monoclinic Ba₃LaSc₃ (C2/m, monoclinic) / ML-r2SCAN meta-GGA / plasma frequency: 1.39 eV
BiPO₄ (101̄0)/YCuS₂ (001) stack / ML-r2SCAN+rVV10 (remark: this method failed a lab check) / work of separation W_sep: 0.60 J/m^2
Pm-3m NiAl(110) on R-3m Bi2Te3(0001) / ML-r2SCAN+rVV10 with HSE06 band edges (remark: this method failed a lab check) / Schottky barrier height for electrons: -0.72 eV
HfSi2 on AlGaN2(0001) / ML-r2SCAN with HSE06 band edges (remark: this method failed a lab check) / Schottky barrier height for electrons: 0.94 eV
In0.9375Ga0.0625As/AlP on GaSb(001) / ML-HSE06+SOC (remark: this method failed a lab check) / conduction band discontinuity ΔEc (positive if higher in AlP): 0.49 eV
Pm-3m CsBr(110) on Fm-3m Cu(100) / ML-r2SCAN+rVV10 (remark: this method failed a lab check) / work of separation W_sep: 0.58 J/m^2
tetragonal Na₂Cd₂Se₃ (P4₂/nmc, tetragonal) / ML-r2SCAN meta-GGA / K0: 31.0 GPa
Ti₅Sn₃ on Si (001) / ML-r2SCAN with HSE06 band edges (remark: this method failed a lab check) / Schottky barrier height for electrons: 0.34 eV
trigonal Sr₃MgTa₂O₉ (P3̄m1, trigonal) / ML-r2SCANh / ε∞: 3.90
trigonal Co₂TeO₆ (P321, trigonal) / ML-r2SCANh / formation energy per atom: -1.14 eV atom⁻¹
Sn13Mo3 (Amm2) / ML-r2SCAN meta-GGA / K0: 71 GPa
hexagonal Cu₂Ge (P6̄2m, hexagonal), neutral vacancy on the Ge sublattice, Ge-rich / ML-r2SCAN meta-GGA / formation energy: -0.25 eV
triclinic MgBeAs₈ (P1̄, triclinic), (111) surface plane / ML-r2SCAN+rVV10 / surface energy per unit area: 0.72 J/m^2
Al (100)/trigonal Pr₂O₃ (0001) stack, lattice match 3 / ML-r2SCAN+rVV10 (remark: this method failed a lab check) / work of separation W_sep: 1.05 J/m^2
a-Te₀.₈₂Ge₀.₁₈ / ML-r2SCAN+D3 (remark: a learned potential made the glass) / formation energy: 0.09 eV atom⁻¹
monoclinic Ra₂MoF₈ (C2/m, monoclinic) / ML-HSE06 hybrid DFT / ε∞: 2.33